Estimated by a model fitted to DFT

[surrogate HSE06] bixbyite In2O3, first-neighbour pair formed by a single Cu interstitial and the As_In substitutional defect: energy lowering upon pairing, As_In(+2) + Cu_i(+1) → As_In–Cu_i(+3) = -0.23 eV
[surrogate HSE06] rutile SnO2, tungsten at a tin site next to a potassium interstitial: binding energy for W_Sn(+2) + K_i(+1) → W_Sn–K_i(+3) = -0.58 eV
[surrogate HSE06] monoclinic HfO2, 1NN complex of one P atom in place of a host Hf atom with the F_i defect: binding energy (positive if they attract) (P_Hf(+1) + F_i(-1) → P_Hf–F_i(0)) = 0.91 eV
[surrogate HSE06] beta-Ga2O3 [C2/m], nearest-neighbor pair of N substituting for O and substitutional As on the O sublattice: binding energy of the complex formed via As_O(+1) + N_O(+1) → As_O–N_O(+2) = 2.18 eV
[ML-HSE06] diamond, Te on C's site next to Te on C's site: binding energy of the 0 complex = 0.91 eV
[ML-HSE06] α-quartz SiO2, Al at a Si site next to an extra, interstitial O atom: E_B (neutral) = 1.67 eV
[ML-estimated HSE06] theta-Al2O3, Ta_Al-Cl_i pair: binding energy for Ta_Al(+1) + Cl_i(0) → Ta_Al–Cl_i(+1) = 1.81 eV
[ML-HSE06] monoclinic ZrO2, lanthanum at a zirconium site next to an oxygen interstitial: complex binding energy with E_F at mid-gap = 0.24 eV
[surrogate HSE06] 2H-AlN, extra, interstitial Al atom beside Ag replacing an Al atom: fixed-charge binding energy for Ag_Al(-2) + Al_i(+3) → Ag_Al–Al_i(+1) = 4.19 eV
[ML-HSE06] tetragonal SrTiO3 [I4/mcm], one Zr atom in place of a host Ti atom and Si on the Ti sublattice side by side: binding energy for E_F pinned at mid-gap = -0.13 eV
[ML-predicted HSE06] bixbyite Sc2O3, interstitial K next to interstitial Li: binding energy (attraction positive) for K_i(+1) + Li_i(-1) → K_i–Li_i(0) = 0.69 eV
[surrogate HSE06] bulk hexagonal BN, Al_B-K_B pair: binding energy (positive if they attract) (Al_B(0) + K_B(-1) → Al_B–K_B(-1)) = 0.95 eV
[ML-estimated HSE06] 4H-SiC [P63mc], Au_C-S_C complex: neutral-state association energy = 3.21 eV
[surrogate HSE06] germanium, Te_Ge-F_i complex: binding energy (positive if they attract) (Fermi level at mid-gap) = 0.79 eV
[ML-predicted HSE06] wurtzite GaN [P63mc], Cl on N's site next to Ti on Ga's site: binding energy (positive if they attract) (Cl_N(+2) + Ti_Ga(0) → Cl_N–Ti_Ga(+2)) = 0.42 eV
[ML-predicted HSE06] diamond cubic Si, nearest-neighbour pair of Au substituting for Si and one Cu atom in an interstitial position: binding energy evaluated at mid-gap = 0.76 eV
[surrogate DFT-HSE06] rhombohedral perovskite LAO, vanadium interstitial next to a Sb substitutional on La: binding energy (positive if they attract) (between neutral defects) = 1.58 eV
[ML-HSE06] zinc-blende ZnS, one As atom in place of a host S atom with Na substituting for Zn as its nearest neighbour: binding energy for E_F pinned at mid-gap = -0.56 eV
[estimated HSE06] zinc-blende GaAs, Ga occupying one As site directly beside Fe substituting for Ga: charge-conserving binding energy for Fe_Ga(-1) + Ga_As(-1) → Fe_Ga–Ga_As(-2) = 0.27 eV
[surrogate HSE06] orthorhombic Si2N2O, P_Si-Zn_Si pair: binding energy for E_F pinned at the valence band's top = 0.33 eV
[ML-HSE06] zinc-blende InP [F-43m], nearest-neighbor pair of interstitial Cl and substitutional S on the P sublattice: fixed-charge binding energy for S_P(+1) + Cl_i(+1) → S_P–Cl_i(+2) = -0.22 eV